These calculated values have been blurred a little, so none is exact

{"compound": "monoclinic HfO2", "system": "one H atom in an interstitial position directly beside the La_Hf substitutional defect", "method": "approximate HSE06", "remark": "the host may rearrange around La_Hf–H_i(+2)", "+2/+1 level, VBM-referenced [eV]": 0.04}
{"compound": "theta-Al2O3", "space_group": "C2/m", "system": "Hf replacing an Al atom paired with a H atom at an interstitial site", "method": "approximate HSE06", "neutral complex dissociation energy [eV]": 3.44}
{"compound": "4H-SiC", "system": "Cl_C-P_C pair", "method": "approximate HSE06", "transition level above valence band (0/-1) [eV]": 3.53}